Machine-learning estimates

At the ML-DFT (r2SCAN) level, In₅PdS₈ in F-43m shows a bulk modulus of 74 GPa. At the ML-DFT (r2SCAN) level, CuPd₅P in P4/mmm shows a bulk modulus of 178 GPa. At the ML-DFT (r2SCAN) level, TlUSc₃HSe₆O in Imm2 shows a bulk modulus of 47 GPa. At the ML-DFT (r2SCAN) level, SnAuNi in Pnma shows a bulk modulus of 127 GPa. At the ML-DFT (r2SCAN) level, Hf₅C₄Bi₃ in C2/m shows a bulk modulus of 62 GPa. At the ML-DFT (r2SCAN) level, In₅Ca in C2/m shows a bulk modulus of 41 GPa. According to ML-DFT (r2SCAN), Al₃Pd₂Ti in P-3m1 has a bulk modulus of 146 GPa. According to ML-DFT-PBEsol, Zr6As5N2H2 in R-3m has a bulk modulus of 92 GPa. According to ML-DFT (r2SCAN), Sr3Ir7W2 in R-3m has a bulk modulus of 184 GPa. At the ML-DFT (r2SCAN) level, MgCu₄Zr in F-43m shows a bulk modulus of 134 GPa. At the ML-DFT (r2SCAN) level, Mg₂Si₁₅IrOs₃ in P4mm shows a bulk modulus of 151 GPa. At the ML-r²SCAN+rVV10 level, selenium monosulfide in P1 shows a bulk modulus of 15 GPa. At the ML-DFT (r2SCAN) level, Hf3Ru4In in R-3m shows a bulk modulus of 204 GPa. According to ML-DFT (r2SCAN), Ni₃Mg₄ in I-43d has a bulk modulus of 77 GPa. According to ML-DFT (r2SCAN), In₂Se₅ in C2/m has a bulk modulus of 16 GPa. At the ML-DFT (r2SCAN) level, AlNi₂As in P6₃/mmc shows a bulk modulus of 158 GPa. According to ML-DFT (r2SCAN), Sn₂Mo₂ZrN in P4/mmm has a bulk modulus of 162 GPa. At the ML-DFT (r2SCAN) level, Cu₁₈Co₂La₅Ge₇C in Immm shows a bulk modulus of 113 GPa. According to ML-DFT (r2SCAN), Mn₂LaGe₂ in I4/mmm has a bulk modulus of 79 GPa. According to ML-DFT-PBEsol, Y7CoN6O2 in I4/mmm has a bulk modulus of 167 GPa. According to ML-DFT-PBEsol, TaV₂C₂ in C2/c has a bulk modulus of 255 GPa. According to ML-DFT (r2SCAN), Sn₂Al₂Sc₅Y₂Ca₅Sr₂ in P-1 has a bulk modulus of 37 GPa. According to ML-r²SCAN+rVV10, Al₂Zn₃SiSe₈ in P-4 has a bulk modulus of 47 GPa. At the ML-DFT-PBEsol level, Ta6V7In3N11 in Cmmm shows a bulk modulus of 226 GPa.